{"formula": "GeSbTeS glass (atomic ratio Ge:Sb:Te:S = 7:60:16:17)", "xc": "ML-r²SCAN with HSE06's shift", "remark": "a learned potential made the glass; this method failed a lab check", "estimated optical gap E_opt from Tauc extrapolation [eV]": 0.3}
{"formula": "amorphous As64Y29P7 oxide", "xc": "ML-r²SCAN with HSE06's shift", "remark": "a learned potential made the glass; this method failed a lab check", "estimated optical gap E_opt from Tauc extrapolation [eV]": 5.0}
{"formula": "amorphous Y60W27Zr13 oxide", "xc": "ML-r²SCAN with HSE06's shift", "remark": "a learned potential made the glass; this method failed a lab check", "estimated optical gap E_opt from Tauc extrapolation [eV]": 4.3}
{"formula": "amorphous P30Ge26Ag44", "xc": "ML-r²SCAN with HSE06's shift", "remark": "a learned potential made the glass; this method failed a lab check", "estimated optical gap E_opt from Tauc extrapolation [eV]": 0.7}
{"formula": "GaSiTe glass (atomic ratio Ga:Si:Te = 30:33:37)", "xc": "ML-r²SCAN with HSE06's shift", "remark": "a learned potential made the glass; this method failed a lab check", "estimated optical gap E_opt from Tauc extrapolation [eV]": 0.9}
{"formula": "GeAsTeS glass (atomic ratio Ge:As:Te:S = 32:24:36:8)", "xc": "ML-r²SCAN with HSE06's shift", "remark": "a learned potential made the glass; this method failed a lab check", "estimated optical gap E_opt from Tauc extrapolation [eV]": 0.6}
{"formula": "amorphous Si74Ga19Hf7 oxynitride with 36% N", "xc": "ML-r²SCAN with HSE06's shift", "remark": "a learned potential made the glass; this method failed a lab check", "estimated optical gap E_opt from Tauc extrapolation [eV]": 4.5}
{"formula": "Ti–Ba–O glass (20.6 at.% Ti, 19 at.% Ba and 60.3 at.% O)", "xc": "ML-r²SCAN with HSE06's shift", "remark": "a learned potential made the glass; this method failed a lab check", "estimated optical gap E_opt from Tauc extrapolation [eV]": 4.7}